| Crystal | Method | Remark | Result |
|---|---|---|---|
| amorphous Si90B10 oxynitride with 52% N | ML-r2SCAN with HSE06's shift | a learned potential made the glass; this method failed a lab check | predicted optical band gap Eg from the Tauc plot 5.0 eV |
| amorphous Hf56P35B9 oxynitride with 12% N | ML-r2SCAN+rVV10 | a learned potential made the glass | density (d) 6.3 g/cm3 |